NaSn3Se6 (P2_1/m, No. 11); ML-r2SCAN meta-GGA; cohesive energy 3.15 eV/atom
Sr2Ir2In (C2/c, No. 15); ML-r2SCAN meta-GGA; cohesive energy 4.46 eV/atom
MoSe (P63/m); ML-r²SCAN+rVV10; cohesive energy 4.79 eV/atom
RhCuSi (P4/nmm, No. 129); ML-r2SCAN meta-GGA; cohesive energy 5.23 eV/atom
LaCu3O4 (Pm-3n, No. 223); ML-r2SCAN meta-GGA; cohesive energy 4.93 eV/atom
ordered Mg0.1875Zn0.75Cd0.0625Te (P-43m, No. 215); ML-r2SCAN meta-GGA; cohesive energy 2.52 eV/atom
Na3ScPu2S6 (C2/m, No. 12); ML-r2SCAN meta-GGA; cohesive energy 4.57 eV/atom
LaRhSbO (P4/nmm, No. 129); ML-r2SCAN meta-GGA; cohesive energy 5.77 eV/atom
Y2Rh3CuAl4 (P-6m2, No. 187); ML-r2SCAN meta-GGA; cohesive energy 5.06 eV/atom
Ba3Sc2TaO9 (P-3m1); ML-r2SCAN meta-GGA; cohesive energy 6.54 eV/atom
Pd14NiZn (Amm2, No. 38); ML-r2SCAN meta-GGA; cohesive energy 4.06 eV/atom
Au3MgGe5 (Amm2, No. 38); ML-r2SCAN meta-GGA; cohesive energy 3.47 eV/atom
Sr2Pt4InLa3 (P-4m2, No. 115); ML-r2SCAN meta-GGA; cohesive energy 5.05 eV/atom
Ca2MoSeO8 (P2, No. 3); ML-r2SCAN meta-GGA; cohesive energy 5.07 eV/atom
LiHf9CN (C2/m, No. 12); ML-r2SCAN meta-GGA; cohesive energy 6.45 eV/atom
Ca2MgMnSi2O10 (P2_1/c, No. 14); ML-r2SCAN meta-GGA; cohesive energy 5.78 eV/atom
Ba2Sn6Au3 (P-62m, No. 189); ML-r2SCAN meta-GGA; cohesive energy 3.55 eV/atom
Cr3Co2SiC (Fd-3m, No. 227); ML-r2SCAN meta-GGA; cohesive energy 4.73 eV/atom
K2MgO2 (Ibam, No. 72); ML-r²SCAN+rVV10; cohesive energy 3.82 eV/atom
TiV6P4 (P-6m2); ML-r2SCAN meta-GGA; cohesive energy 5.10 eV/atom
Bi12Ta3WO28 (P1, No. 1); ML-r2SCAN meta-GGA; cohesive energy 5.01 eV/atom
Sr2Y2O (P4/mmm); ML-r2SCAN meta-GGA; cohesive energy 4.04 eV/atom
Fe2PdTe6 (C2/m, No. 12); ML-r²SCAN+rVV10; cohesive energy 3.36 eV/atom
Ca2CuRuO6 (P21/c); ML-r2SCAN meta-GGA; cohesive energy 5.10 eV/atom
Mg3La2Sb4 (P41); ML-r2SCAN meta-GGA; cohesive energy 3.53 eV/atom
Sb5Fe4Ni (P4/mmm); ML-r2SCAN meta-GGA; cohesive energy 3.48 eV/atom
C7H9BrWN (C2/c, No. 15); ML-r²SCAN+rVV10; cohesive energy 4.84 eV/atom
Ti(BrO3)2F2 (Cm, No. 8); ML-r²SCAN+rVV10; cohesive energy 3.66 eV/atom
Co3BeSi4 (C2/m, No. 12); ML-r2SCAN meta-GGA; cohesive energy 4.87 eV/atom
AlGaO2 (P63/mmc); ML-r²SCAN+rVV10; cohesive energy 5.51 eV/atom
Ti4CB (P2/m, No. 10); ML-r2SCAN meta-GGA; cohesive energy 6.05 eV/atom
GdMoB4 (Pbam, No. 55); ML-r2SCAN meta-GGA; cohesive energy 6.33 eV/atom